Machine-learning estimates, not calculations

[ML-estimated r²SCAN] titanium dioxide (P4_2/mnm, No. 136), migration of the nickel interstitial, rutile, q = 0: migration barrier = 0.56 eV
[ML-estimated r²SCAN] indium oxide (Ia-3, No. 206), migration of the germanium interstitial, bixbyite, q = 0: migration barrier = 1.18 eV
[ML-HSE] lanthanum aluminate (R-3c, No. 167), migration of the niobium interstitial, rhombohedral, q = +5: migration barrier = 3.27 eV
[ML-estimated r²SCAN] boron nitride (F-43m, No. 216), migration of the ruthenium interstitial, zinc-blende, q = +2: migration barrier = 3.2 eV
[ML-r²SCAN] GaN (P63mc), Ti migration by the interstitial mechanism, wurtzite, charge +4: migration barrier = 1.73 eV
[ML-estimated r²SCAN] silicon carbide (P6_3mc, No. 186), diffusion of carbon-site sulfur via carbon vacancies, 4H, q = -2: migration barrier = 4 eV